Estimates only: a machine-learned model predicted what each named method would give, and no value below is a calculation or measurement. Some random noise has been added.

What does ML-r²SCAN give for the relaxed separation work (lower of the values for leaving the impurity on the film or on the substrate) of Ru (0001) on Sr-ended SrSnO<sub>3</sub> (010) with S impurities at 6.1e14 cm⁻² between them (remark: not checked against measurements)? 0.4 J/m2.
Modelling Cl on O's site next to interstitial Cr in alpha-quartz GeO2 (P3121) with ML-HSE06, one finds that the binding energy Eb (neutral defects, energy cost of separating the pair) is 0.0 eV.
Evaluating the relaxed interfacial work of separation for RuAl (110) on IrO<sub>2</sub> (110) with 1.3e15 N atoms per square centimetre trapped beneath the film (remark: this method has passed no lab check, and failed one on pairs that react) with ML-r²SCAN+rVV10 gives about 2.3 J/m2.
We report the ML-HSE06 pairing energy for neutral defects (energy cost of separating the pair) for a complex of Si-site Ga and Si-site Cu in HfSiO4 (No. 141) as 0.2 eV.
ML-r²SCAN+rVV10 relaxed work of separation (cost per unit area of detaching the film, with the impurity on the more favourable face) for a layer of Ag (111) on a substrate of Sr<sub>2</sub>TiO<sub>4</sub> (001) with 13.3 S atoms per square nanometre sandwiched between them (remark: this method failed a lab check: a work of adhesion's change between two substrates): 1.0 J/m2.
ML-r²SCAN puts the film-substrate work of separation (including relaxation, with the impurity remaining on the surface where it is more stable) for the interface between Au (111) and OsO<sub>2</sub> (110) containing 1.2e15 Cr atoms per square centimetre (remark: not checked against measurements) at 2.6 J/m2.
Our ML-r²SCAN+rVV10 estimate of the separation energy per unit area (after relaxation, impurity kept on the side that minimizes the energy) for an interface holding 1.3e15 atoms/cm² of P between Ca (001) and WC-ended W<sub>2</sub>C (110) (remark: this method has passed no lab check, and failed one on pairs that react) is about 2.1 J/m2.
In the ML-r²SCAN description of Bi (0001) bonded to RuB<sub>2</sub> (110) with O at 6.8 atoms per nm² in between (remark: not checked against measurements), the interfacial work of separation (both surfaces relaxed, impurity retained by the one that binds it more strongly) is 0.57 J/m2.
ML-HSE06 puts the binding energy (positive if they attract) (between neutral defects) for interstitial Au next to interstitial Ta in zinc-blende SiGe (F-43m, an ordered alloy) at 1.1 eV.
Question: For the Se-on-Si substitution at the plane of contact between CoSi (FeSi type) and SiGe (001) (remark: an idealized interface), what is the interfacial segregation energy (energy at the preferred interface site, taking the semiconductor interior as zero) in ML-r²SCAN? Answer: about -1.81 eV.
The ML-HSE06 result for the Eb (energy cost of separating the pair) for neutral pair from neutral constituents of the Pd_Si-Ba_Ge associate in zinc-blende SiGe (ordered alloy) is about 2.4 eV.
Based on ML-HSE06, the binding energy for neutral pair from neutral constituents (isolated defects minus complex) for substitutional niobium on the germanium site neighboring substitutional copper on the germanium site in zincblende SiGe (chemically ordered alloy) is estimated at 1.45 eV.
The ML-r²SCAN data give the dopant segregation energy for a substitutional Ge atom at the interface between NbNi<sub>3</sub> (relaxed from COD 1522733) and Si (111) (remark: an idealized interface) as -0.01 eV.
With the ML-HSE06 functional, the vacancy-dopant cluster binding energy (amount by which the neutral cluster lies below all its isolated neutral parts) for the AsAl3V complex in silicon (Si) works out to 4.93 eV.
